RbGeSbTe3 [No. 11] / ML-r²SCAN+rVV10 / stiffness matrix element C33 38 GPa
CrY6TeAs6 [No. 8] / ML-DFT-r2SCAN / stiffness matrix element C33 128 GPa
MoMgNd2O6 [No. 14] / ML-r²SCAN+U / stiffness matrix element C33 266 GPa
YZrZn [No. 129] / ML-DFT-r2SCAN / stiffness matrix element C33 103 GPa
In3PtMg3Ge2 [No. 189] / ML-DFT-r2SCAN / stiffness matrix element C33 114 GPa
C16H16CdO10S [No. 5] / ML-DFT-r2SCAN / stiffness matrix element C33 30 GPa
Cu2In3IrY3 [No. 189] / ML-DFT-r2SCAN / stiffness matrix element C33 119 GPa
Ga3Cu2Mg [No. 65] / ML-DFT-r2SCAN / stiffness matrix element C33 126 GPa
Rh4Ir8Ga3Mn9Hf9La3 [No. 71] / ML-DFT-r2SCAN / stiffness matrix element C33 223 GPa
V2MnNi9 [P4/mmm] / ML-DFT-r2SCAN / stiffness matrix element C33 301 GPa
Au4Al4Fe [No. 139] / ML-DFT-r2SCAN / stiffness matrix element C33 173 GPa
Ru3Ir2Al5O5 [No. 63] / ML-DFT-r2SCAN / stiffness matrix element C33 395 GPa
MnRh4PdAl2 [P4/mmm] / ML-DFT-r2SCAN / stiffness matrix element C33 284 GPa
ScSb3Te6 [No. 8] / ML-r²SCAN+rVV10 / stiffness matrix element C33 40 GPa
Ti2RhPr [No. 38] / ML-DFT-r2SCAN / stiffness matrix element C33 123 GPa
KAuAl2Te4 [I-4] / ML-r²SCAN+rVV10 and r²SCAN / stiffness matrix element C33 39 GPa
RhSn3Hf2 [No. 166] / ML-DFT-r2SCAN / stiffness matrix element C33 176 GPa
GaPt4La2Si3 [No. 115] / ML-DFT-r2SCAN / stiffness matrix element C33 210 GPa
In2Zr2C3 [No. 12] / ML-DFT-r2SCAN / stiffness matrix element C33 229 GPa
Zn6CuV2 [No. 164] / ML-DFT-r2SCAN / stiffness matrix element C33 191 GPa
GaZn4Cu3La2 [No. 115] / ML-DFT-r2SCAN / stiffness matrix element C33 101 GPa
La2Rh3 [Cmce] / ML-DFT-r2SCAN / stiffness matrix element C33 153 GPa
GaNi6La2 [No. 166] / ML-DFT-r2SCAN / stiffness matrix element C33 181 GPa
Ag2La3Si4 [No. 12] / ML-DFT-r2SCAN / stiffness matrix element C33 154 GPa